Surrogate-model predictions

Formula & Theory & Remark & Work per unit area to separate the interface into two free surfaces [J m-2] \\
\hline
SrSn(010) on a Sr$_{4}$As$_{2}$O(101) substrate & estimated r²SCAN+rVV10 & this method failed a lab check: work of separation & 0.7 \\
CoPt(001) on a Gd$_{2}$BiO$_{2}$(103) substrate & estimated r²SCAN+rVV10 & - & 2.5 \\
YSi(010) on a TiAl$_{3}$(001) substrate & estimated r²SCAN+rVV10 & - & 2 \\
Hf$_{2}$N$_{2}$S(0001) on a PtF$_{4}$(010) substrate & estimated r²SCAN+rVV10 & - & 1.3 \\